Predictions of a model fitted to DFT for materials that may not exist

crystal; space group; system; method; remark; result
(Al,Pr)O_x-inserted amorphous SiO₂/HfO₂ (inserted cations: 50% Al, 50% Pr); -; -; ML-DFT-r2SCAN; "a learned potential made the glass; this method failed a lab check; the HfO2 is largely crystalline"; threshold-voltage change (ΔV_TH) -0.328 V
SnZnAsP; I2₁2₁2₁; gold atom occupying a zinc lattice site; ML-DD-RSH-CAM; further charges may be stable; acceptor ionization energy (0/-) 0.36 eV
Au₈Ag₇Ga₈Ba₅; P1̄; -; ML-DFT-r2SCAN; -; ħω_p 3.17 eV
Tl₄BaTe₂Se₇S₃; Pmn2₁; -; ML-r2SCAN+rVV10; -; effective hole mass 0.92 m_0